Machine-learning estimates, not calculations

estimated r2SCAN predicts that Pd(i) in the +3 charge state in hexagonal La2O3 has a kinetic barrier to long-range diffusion of 1.49 eV.
estimated HSE06 gives S_i(0) in GaP (zinc-blende) a kinetic barrier to long-range diffusion of 1.1 eV.
ML-estimated r2SCAN predicts that F_int carrying total charge +1 in SiC (F-43m) (3C) has a diffusion barrier of 2.31 eV.
ML-estimated r2SCAN gives Sn migration by the vacancy mechanism in ZrO2 (P42/nmc) (tetragonal, on Zr's site, paired with a vacancy of Zr, charge -4) an activation energy for migration of 2.97 eV.
ML-r2SCAN gives the +1 state of interstitially diffusing F in ZnO (wurtzite) a migration barrier of 1.23 eV.
ML-r2SCAN gives Re(W) diffusing via V(W) in W (bcc) a hopping barrier for long-range diffusion of 2.05 eV.
ML-estimated r2SCAN predicts that substitutional Au on the Si sublattice diffusing with a Si vacancy in fluorite-type CoSi2 has a migration barrier of 1.94 eV.
surrogate r2SCAN gives Re atom at an interstitial site with charge +2 in β-Ga2O3 a migration barrier of 1.22 eV.
surrogate r2SCAN gives the C interstitial with charge +2 in monoclinic HfO2 a migration barrier of 1.3 eV.
ML-predicted r2SCAN predicts that the +3 state of mobile interstitial Al in ZnS (zinc-blende) has a migration barrier of 1.59 eV.
ML-estimated HSE06 gives Hf interstitial, q = 0 in bixbyite Sc2O3 a hopping barrier for long-range diffusion of 1.94 eV.
ML-predicted r2SCAN gives P on interstitial sites in the +5 charge state in MgO (Fm-3m) (rock-salt) a kinetic barrier to long-range diffusion of 3.33 eV.
estimated r2SCAN gives Ni_Ca with a neighbouring V_Ca with charge -2 in CaF2 (Fm-3m) (fluorite-type) a migration barrier of 1.84 eV.